Surrogate-model predictions

Crystal; Space group; System; Method; Result
α-Al2O3; R-3c, no. 167; Fe_Al-V_Al associate; ML-predicted HSE06; binding energy (positive if they attract) (Fe_Al(0) + v_Al(0) → Fe_Al–v_Al(0)) 1.02 eV
4H-SiC; -; B_Si-Cr_i associate; estimated HSE06; binding energy (positive if they attract) (B_Si(-1) + Cr_i(0) → B_Si–Cr_i(-1)) 0.98 eV